VPd3 on ZnO(10-10); ML-r2SCAN meta-GGA; interface energy: 0.9 J/m²
Sc3CoC4/α-Ga2O3(0001); ML-r2SCAN meta-GGA; interface energy: -4.4 J/m²
TiGa3/H-terminated diamond(111); ML-r2SCAN meta-GGA; interface energy: 0.3 J/m²
Pd2As/diamond(001); ML-r2SCAN meta-GGA; interface energy: 4.3 J/m²
Tl/GaN(000-1); ML-r2SCAN meta-GGA; interface energy: 1.6 J/m²
ZrRh3 on diamond(001); ML-r2SCAN meta-GGA; interface energy: 3.9 J/m²
Ag3Sn on InAs(001); ML-r2SCAN meta-GGA; interface energy: 0.6 J/m²
Zr3Cu4Si2/CdTe(001); ML-r2SCAN meta-GGA; interface energy: 0.4 J/m²